| crystal | functional | remark | static relative permittivity εr |
|---|---|---|---|
| Si23.9Al7.2Zn5.1O63.8 glass | ML-r2SCAN meta-GGA | a learned potential made the glass | 5.24 |
| GeTeSe glass (atomic ratio Ge:Te:Se = 25:34:41) | ML-r2SCAN meta-GGA | a learned potential made the glass | 13.8 |
| SnGePSe glass (atomic ratio Sn:Ge:P:Se = 11:6:9:74) | ML-r2SCAN meta-GGA | a learned potential made the glass | 10.8 |
| Zr15.5Ta9.7Ti3.9Al3.2O67.7 glass | ML-r2SCAN meta-GGA | a learned potential made the glass | 20.7 |
| Si–Al–O–N glass (30.1 at.% Si, 9 at.% Al, 35.3 at.% O and 25.6 at.% N) | ML-r2SCAN meta-GGA | a learned potential made the glass | 6.75 |
| W16.5Nb9.7O73.8 glass | ML-r2SCAN meta-GGA | a learned potential made the glass | 14.1 |
| Al17.4Si15.8Ca4.5O62.3 glass | ML-r2SCAN meta-GGA | a learned potential made the glass | 6.61 |
| Al36.1Mg4.9O59 glass | ML-r2SCAN meta-GGA | a learned potential made the glass | 8.6 |
| AlGeSe glass (atomic ratio Al:Ge:Se = 12:37:51) | ML-r2SCAN meta-GGA | a learned potential made the glass | 17.4 |
| amorphous Zn46In40Al14 oxide | ML-r2SCAN meta-GGA | a learned potential made the glass | 13.6 |
| amorphous Nb89Ti11 oxide | ML-r2SCAN meta-GGA | a learned potential made the glass | 25.2 |
| Zr27.8Ca6.1Sc1.8O64.3 glass | ML-r2SCAN meta-GGA | a learned potential made the glass | 21.8 |
| Ti–Si–Y–O–N glass (17.3 at.% Ti, 13.9 at.% Si, 6.4 at.% Y, 43 at.% O and 19.3 at.% N) | ML-r2SCAN meta-GGA | a learned potential made the glass | 17.6 |
| GeSiSbTe glass (atomic ratio Ge:Si:Sb:Te = 53:21:9:17) | ML-r2SCAN meta-GGA | a learned potential made the glass | 22.4 |
| LaBaPSe glass (atomic ratio La:Ba:P:Se = 34:32:10:24) | ML-r2SCAN meta-GGA | a learned potential made the glass | 19.3 |
| amorphous Hf68Ta19Al13 oxide | ML-r2SCAN meta-GGA | a learned potential made the glass | 17.9 |